Neural-network predictions for known or invented materials

Formula & Symmetry & System & Functional & Remark & Result \\
\hline
IrTe2 on β-Ga2O3(010) & - & - & ML-r2SCAN with HSE06 band edges & this method failed a lab check & E$_c$ − E$_F$ at the interface 1.29 eV \\
triclinic CH$_6$N$_2$OS & No. 2 & - & ML-HSE06 & - & predicted E$_g$ 4.72 eV \\
Y$_3$Ge$_5$ on AlP (001) & - & - & ML-r2SCAN with HSE06 band edges & this method failed a lab check & E$_c$ − E$_F$ at the interface 0.35 eV \\
hexagonal Sc$_3$P$_2$Se & No. 194 & - & ML-r2SCAN & without LO-TO splitting & highest phonon wavenumber at q = 0 (without LO–TO splitting) 362 cm⁻¹ \\
tetragonal LiLaOSe & No. 129 & (1 1 1) facet & ML-r2SCAN & - & ionization potential (IP) 4.56 eV \\
orthorhombic Ag$_5$SbSe$_4$ & No. 36 & - & ML-r2SCAN & - & ε$_∞$ (r2SCAN) 11.1 \\
WGe/amorphous Al$_2$O$_3$ interface & - & - & ML-r2SCAN & a learned potential made the glass; this method failed a lab check & effective metal work function 4.39 eV \\
tetragonal ZnF$_2$ (100)/cubic MgS (100) & - & - & ML-r2SCAN+rVV10 with HSE06 band edges & - & E$_v$(ZnF$_2$) - E$_v$(MgS) -3.36 eV \\
Mg9Zr7BiO25 & R3c & - & ML-r2SCAN & - & compression modulus 157 GPa \\
trigonal Ge$_2$Sb$_2$Te$_5$Mo$_5$N$_2$ & No. 156 & - & ML-r2SCAN+rVV10 & - & formation energy -0.30 eV per atom \\
hexagonal Al$_{12}$CdPb$_2$O$_{21}$ & No. 186 & - & ML-r2SCAN & - & compression modulus 175 GPa \\
HfTe$_2$/1L MoSSe (S side down) junction & - & - & ML-r2SCAN+rVV10 & - & work of adhesion W$_{adh}$ for rigid separation 0.26 J m-2 \\